# Approximate values from a learned model for materials that may not exist (not calculations)

Calculations on AlLa5N6(010) surface (Cc) with ML-r²SCAN yield a tensile surface stress averaged over directions of 1.0 N/m.
With ML-r²SCAN, we obtain for the (010) surface of AuPdAgGe (Cmcm) a tensile surface stress averaged over directions of 0.9 N/m.
Calculations on Ba3La9Sb7(100) surface (C2/m) with ML-r2SCAN+rVV10 yield a tensile surface stress averaged over directions of 0.4 N/m.
Calculations on the (10-10) surface plane of La3SO6(BO3) (P6_3) with ML-r²SCAN yield a tensile surface stress averaged over directions of 0.6 N/m.
Calculations on the (210) surface of BaIr2 (Fd-3m) with ML-r²SCAN yield a tensile surface stress averaged over directions of 1.7 N/m.
With ML-r2SCAN+rVV10, we obtain for Cu2SiSe2S(021) surface (Cmc2_1) a tensile surface stress averaged over directions of 0.0 N/m.
Calculations on the (100) surface of C4H16I4Cl2O2Pb (P21/c) with ML-r2SCAN+rVV10 yield a tensile surface stress averaged over directions of 0.1 N/m.
With ML-r²SCAN, we obtain for molybdenum dinitride(100) surface (Fd-3m) a tensile surface stress averaged over directions of 0.5 N/m.
With ML-r2SCAN+U, we obtain for the (001) surface of Cu(ClO3)2 (P21) a tensile surface stress averaged over directions of 0.1 N/m.
With ML-r2SCAN+rVV10, we obtain for SnSi3S4(010) surface (Pmn2_1) a tensile surface stress averaged over directions of 0.0 N/m.
With ML-r²SCAN, we obtain for YRu2Si2(101) surface (I4/mmm) a tensile surface stress averaged over directions of 1.1 N/m.
Calculations on MgNi9Sb2(112) surface (P4/mmm) with ML-r²SCAN yield a tensile surface stress averaged over directions of 2.3 N/m.
Calculations on Ni2RhSi(001) surface (P2_1/m) with ML-r²SCAN yield a tensile surface stress averaged over directions of 2.1 N/m.
Calculations on HfAu2(001) surface (I4/mmm) with ML-r²SCAN yield a tensile surface stress averaged over directions of 3.0 N/m.
With ML-r²SCAN, we obtain for Zn3Ti2O7(001) surface (I4/mmm) a tensile surface stress averaged over directions of 1.1 N/m.
Calculations on Pd3Al2B2(110) surface (Cmmm) with ML-r²SCAN yield a tensile surface stress averaged over directions of 1.3 N/m.